* MnRuHgIn (F-43m): ML-r2SCAN plasma frequency 4.7 eV
* R-3 CrGeTe₃(0001)/P4/nmm LaSF(101), lattice match 2: ML-r2SCAN+rVV10 with HSE06 band edges valence offset (film less substrate) 1.1 eV
* La₂Hf₂U₃O₁₆ (P-1), neutral missing Hf atom, at the Hf-rich extreme: ML-r2SCAN formation energy 15.0 eV
* P4/mmm K₂PdCl₄(100)/R-3m Ge₄As₂Te₇(0001): ML-r2SCAN+rVV10 with HSE06 band edges valence offset (film less substrate) -1.6 eV